Machine-learning estimates, not calculations

Formula & Space group & System & Theory & Remark & Result \\
\hline
2H-aluminium nitride & - & La-B pair (LaAl–BAl) & surrogate hybrid DFT (HSE06) & shallow levels aren't counted & transition level above valence band (+1/0) 0.93 eV \\
monoclinic indium gallium zinc oxide (InGaZnO4) & P2/m & Sn-Mg pair (SnIn–MgGa), alloy in an ordered configuration & surrogate hybrid DFT (HSE06) & - & binding energy (positive if they attract) (Mg_Ga(0) + Sn_In(+1) → Mg_Ga–Sn_In(+1)) 0.04 eV \\
wurtzite zinc monoxide & P63mc & vacancy-Ba pair (VZn–BaZn) & ML-estimated hybrid DFT (HSE06) & - & binding energy (positive if they attract) (Ba_Zn(0) + v_Zn(+1) → Ba_Zn–v_Zn(+1)) 1.51 eV \\
β-Si3N4 & P63/m & Al on Si's site next to interstitial Be & estimated hybrid DFT (HSE06) & - & binding energy (positive if they attract) (Al_Si(-1) + Be_i(0) → Al_Si–Be_i(-1)) 0.23 eV \\
diamond cubic elemental silicon & Fd-3m & S-O pair (SSi–OSi) & surrogate hybrid DFT (HSE06) & shallow levels aren't counted & transition level below conduction band (+2/+1) 0.7 eV \\
α-aluminium oxide & - & Fe-Fe pair (FeAl–FeAl) & ML-predicted hybrid DFT (HSE06) & - & binding energy (positive if they attract) (between neutral defects) 0.29 eV \\
4H-carborundum & P63mc & complex of the vanadium interstitial and a Mg substitutional on Si & ML-predicted hybrid DFT (HSE06) & shallow levels aren't counted & transition level above valence band (+2/+1) 0.15 eV \\
orthorhombic disilicon dinitride oxide (Si2N2O) & Cmc21 & Nb-C pair (NbSi–CSi) & estimated hybrid DFT (HSE06) & - & binding energy (positive if they attract) (between neutral defects) 0.66 eV \\
rhombohedral lanthanum aluminum oxide & - & Ta-Cl pair (TaLa–ClO) & ML-estimated hybrid DFT (HSE06) & shallow levels aren't counted & transition level above valence band (+3/+2) 3.8 eV \\
cubic boron monoarsenide & F-43m & Li-Be pair (Li_{i}–Be_{i}) & estimated hybrid DFT (HSE06) & - & binding energy (positive if they attract) (Be_i(0) + Li_i(+1) → Be_i–Li_i(+1)) 0.32 eV \\
orthorhombic hafnium dioxide (HfO2) & Pca21 & In-F pair (InHf–FO) & ML-hybrid DFT (HSE06) & shallow levels aren't counted & transition level below conduction band (0/-2) 0.68 eV \\
hexagonal lanthanum(III) oxide & P-3m1 & Re-B pair (ReLa–BLa) & surrogate hybrid DFT (HSE06) & - & binding energy (positive if they attract) (B_La(-2) + Re_La(-2) → B_La–Re_La(-4)) 0.76 eV \\
periclase (magnesium monoxide) & - & Na-In pair (NaMg–InMg) & ML-predicted hybrid DFT (HSE06) & - & binding energy (positive if they attract) (Fermi level at mid-gap) 0.38 eV \\
rock-salt titanium(III) nitride & - & migration of the Fe_{N}–V_{N} pair & estimated DFT (r2SCAN) & - & migration barrier 3.58 eV \\
anatase TiO2 & I41/amd & La on Ti's site next to Y on Ti's site & surrogate hybrid DFT (HSE06) & - & binding energy (positive if they attract) (La_Ti(-1) + Y_Ti(-1) → La_Ti–Y_Ti(-2)) -0.12 eV \\
zinc-blende GaSb & F-43m & Sr on Ga's site next to interstitial Mn & ML-predicted hybrid DFT (HSE06) & shallow levels aren't counted & transition level above valence band (+1/0) 0.32 eV \\
Ta & Im-3m & S migration by the vacancy mechanism, bcc, on Ta's site, paired with a vacancy of Ta & surrogate DFT (r2SCAN) & - & migration barrier 1.09 eV \\
beta-Ga2O3 & C2/m & Fe on Ga's site next to Hf on Ga's site & ML-hybrid DFT (HSE06) & - & binding energy (positive if they attract) (Fe_Ga(0) + Hf_Ga(+1) → Fe_Ga–Hf_Ga(+1)) 0.06 eV \\
bixbyite yttrium(III) oxide & - & Zn-Zn pair (ZnY–ZnY) & ML-hybrid DFT (HSE06) & - & binding energy (positive if they attract) (Zn_Y(-1) + Zn_Y(0) → Zn_Y–Zn_Y(-1)) 0.61 eV \\
rock-salt titanium(IV) carbide & - & migration of the Fe_{Ti}–V_{Ti} pair & estimated DFT (r2SCAN) & - & migration barrier 5.07 eV \\
α-quartz silicon(IV) oxide & P3221 & Te-Sr pair (TeO–SrSi) & surrogate hybrid DFT (HSE06) & - & binding energy (positive if they attract) (Sr_Si(-2) + Te_O(0) → Sr_Si–Te_O(-2)) 1.32 eV \\
HfZrO4 & Pc & N on O's site next to Te on O's site, an ordered alloy & estimated hybrid DFT (HSE06) & - & binding energy (positive if they attract) (N_O(+3) + Te_O(+4) → N_O–Te_O(+7)) 0.25 eV \\
wurtzite BeO & P63mc & As on O's site next to Ga on Be's site & estimated hybrid DFT (HSE06) & - & binding energy (positive if they attract) (As_O(+3) + Ga_Be(+1) → As_O–Ga_Be(+4)) -1.27 eV \\
cubic indium sesquioxide & - & S-Ge pair (SO–GeIn) & ML-predicted hybrid DFT (HSE06) & - & binding energy (positive if they attract) (Ge_In(+1) + S_O(+6) → Ge_In–S_O(+7)) -1.13 eV \\
Sc2O3 & Ia-3 & C migration by the interstitial mechanism, bixbyite, charge +2 & estimated DFT (r2SCAN) & - & migration barrier 1.56 eV \\
2H-tungsten(IV) sulfide & P63/mmc & C-Sb pair (C_{i}–Sb_{W}) & ML-predicted hybrid DFT (HSE06) & shallow levels aren't counted & transition level below conduction band (0/-1) 0.22 eV \\
rutile tin(IV) oxide & - & migration of the Te_{O}–V_{O} pair, q = 0 & surrogate hybrid DFT (HSE06) & - & migration barrier 3.32 eV \\
ZnTe & F-43m & Mo on Zn's site next to interstitial Te & surrogate hybrid DFT (HSE06) & shallow levels aren't counted & transition level below conduction band (+2/+1) 2.18 eV \\
GaP & F-43m & Mo migration by the interstitial mechanism, zinc-blende, charge +3 & estimated hybrid DFT (HSE06) & - & migration barrier 1.97 eV \\
monoclinic ZrO2 & P21/c & Se on O's site next to Ti on Zr's site & ML-hybrid DFT (HSE06) & - & binding energy (positive if they attract) (Se_O(0) + Ti_Zr(0) → Se_O–Ti_Zr(0)) 0.63 eV \\
zinc-blende indium monophosphide & F-43m & Sr-Sb pair (SrIn–SbIn) & surrogate hybrid DFT (HSE06) & - & binding energy (positive if they attract) (Fermi level at the valence band's top) 0.56 eV \\
diamond-cubic germanium & Fd-3m & Mn-Si pair (Mn_{i}–Si_{Ge}) & ML-hybrid DFT (HSE06) & - & binding energy (positive if they attract) (Si_Ge(0) + Mn_i(0) → Si_Ge–Mn_i(0)) 0.13 eV \\